Learned estimates of DFT results for real and hypothetical materials

When decane [P-1] is calculated with ML-r²SCAN, the vibrational free energy at 50 K is 208.4 meV/atom.
When Li4Ca3(AsO4)3Cl [P-43n] is calculated with ML-r²SCAN, the vibrational free energy at 50 K is 70.6 meV/atom.
We ran ML-r²SCAN on TiMoTe6 [P21/c] and found that its vibrational free energy at 50 K is 22.6 meV/atom.
When CdGa2GeS6 [P1] is calculated with ML-r²SCAN, the vibrational free energy at 50 K is 40.1 meV/atom.
We ran ML-r²SCAN+rVV10 on RbErZnSe3 [Cmcm] and found that its vibrational free energy at 50 K is 21.8 meV/atom.
We ran ML-r²SCAN on AgHfO(AsO4) [C2/c] and found that its vibrational free energy at 50 K is 64.4 meV/atom.
We ran ML-r²SCAN+U on YCdO3 [P63cm] and found that its vibrational free energy at 50 K is 53.0 meV/atom.
We ran ML-r²SCAN on orthorhombic MoRuP and found that its vibrational free energy at 50 K is 44.5 meV/atom.
When AgNaGdTaO5 [P4/nmm] is calculated with ML-r²SCAN, the vibrational free energy at 50 K is 55.0 meV/atom.
We ran ML-r²SCAN on NaIO2 [Cmcm] and found that its vibrational free energy at 50 K is 48.4 meV/atom.
When C6H8O4 [C2/m] is calculated with ML-r²SCAN+rVV10, the vibrational free energy at 50 K is 208.4 meV/atom.
We ran ML-r²SCAN on PdP2O6 [Pmna] and found that its vibrational free energy at 50 K is 99.0 meV/atom.
When Na7In8BiS17 [I4/mcm] is calculated with ML-r²SCAN+rVV10, the vibrational free energy at 50 K is 31.6 meV/atom.
We ran ML-r²SCAN on HfScSi [I4/mmm] and found that its vibrational free energy at 50 K is 36.2 meV/atom.
We ran ML-r²SCAN on Mg2Ge3O8 [R-3m] and found that its vibrational free energy at 50 K is 79.1 meV/atom.
We ran ML-r²SCAN on sodium hexafluoroarsenate [R-3] and found that its vibrational free energy at 50 K is 60.1 meV/atom.
We ran ML-r²SCAN+rVV10 on LiBaAs [P4/nmm] and found that its vibrational free energy at 50 K is 29.5 meV/atom.
We ran ML-r²SCAN on Ga2Ti2O7 [C2/m] and found that its vibrational free energy at 50 K is 72.3 meV/atom.
When ZnFeGeO4 [Imma] is calculated with ML-r²SCAN+U, the vibrational free energy at 50 K is 68.2 meV/atom.
We ran ML-r²SCAN+rVV10 on La2ZnTe4 [C2/m] and found that its vibrational free energy at 50 K is 16.5 meV/atom.
We ran ML-r²SCAN on Li9SbAs2O12 [I-42m] and found that its vibrational free energy at 50 K is 77.9 meV/atom.
We ran ML-r²SCAN+U on NaCrCl4 [Imma] and found that its vibrational free energy at 50 K is 34.4 meV/atom.
We ran ML-r²SCAN+rVV10 on Ag3(PO3)2 [P-1] and found that its vibrational free energy at 50 K is 75.7 meV/atom.
We ran ML-r²SCAN on K2NaBiF6 [Fm-3m] and found that its vibrational free energy at 50 K is 30.6 meV/atom.